Estimated by a model fitted to DFT

formula, functional, remark, result
tetragonal tungsten disilicide (101)/tetragonal tantalum arsenide (103) junction, surrogate r2SCAN+rVV10, -, interface separation energy 2.09 J/m^2
antifluorite dirhodium phosphide (100)/trigonal CaMg₂Sb₂(0001) junction, surrogate r2SCAN+rVV10, this method failed a lab check: work of separation, interface separation energy 2.42 J/m^2
monoclinic molybdenum dioxide (101̄)/cubic zinc sulfide (110) junction, surrogate r2SCAN+rVV10, this method failed a lab check: work of separation, interface separation energy 0.33 J/m^2
MAX-phase Ti₂GaN(0001)/rhombohedral bismuth(0001) junction, surrogate r2SCAN+rVV10, -, interface separation energy 1.75 J/m^2
orthorhombic scandium monosilicide (111)/orthorhombic Ti₆Ge₅(010) junction, surrogate r2SCAN+rVV10, -, interface separation energy 2.4 J/m^2
rhombohedral rhodium trifluoride (011̄2)/orthorhombic iron diphosphide (010) junction, surrogate r2SCAN+rVV10, -, interface separation energy 2.13 J/m^2
cubic PtSn₂(110)/fcc platinum(100) junction, surrogate r2SCAN+rVV10, -, interface separation energy 3.17 J/m^2
rhombohedral strontium nitride bromide (0001)/rhombohedral Sb₂TeSe₂(0001) junction, surrogate r2SCAN+rVV10, -, interface separation energy 0.21 J/m^2
tetragonal hafnium oxide (101)/monoclinic HgCdO₂(100) junction, surrogate r2SCAN+rVV10, -, interface separation energy 1.69 J/m^2
rhombohedral LaCuO₃(112̄0)/α-Ti₃AlC₂(0001) junction, surrogate r2SCAN+rVV10, -, interface separation energy 7.44 J/m^2
I4/mcm Cr5B3(101) on Fm-3m Cs2TeBr6(100), surrogate r2SCAN+rVV10, this method failed a lab check: work of separation, interface separation energy 0.58 J/m^2
cubic titanium nitride (100)/tetragonal silver gallium selenide (101) junction, surrogate r2SCAN+rVV10, this method failed a lab check: work of separation, interface separation energy 0.7 J/m^2
orthorhombic BaAg₂(121)/NaCl-type ThGe(100) junction, surrogate r2SCAN+rVV10, -, interface separation energy 1.38 J/m^2
hexagonal aluminum nitride (101̄0)/A-type neodymium oxide (011̄1) junction, surrogate r2SCAN+rVV10, -, interface separation energy 2.02 J/m^2
film of osmium(0001) on Sr-terminated strontium hafnate (101), surrogate r2SCAN+rVV10, this method failed a lab check: a work of adhesion's change between two substrates, work of interfacial separation per unit area 0.87 J/m^2
R-3c Ga2O3(0001) on Cmcm BaPdS2(110), surrogate r2SCAN+rVV10, -, interface separation energy 1.06 J/m^2